Surrogate-model predictions

| Compound | Space group | System | Functional | Result |
|---|---|---|---|---|
| germanium | - | Te substituting for Ge immediately neighbouring Cr substituting for Ge | ML-estimated HSE06 | binding energy with pair and constituents neutral 0.43 eV |
| HfZrO4 | Pc | S_O-Be_i pair, an ordered alloy | ML-HSE06 | binding energy of the neutral pair 0.48 eV |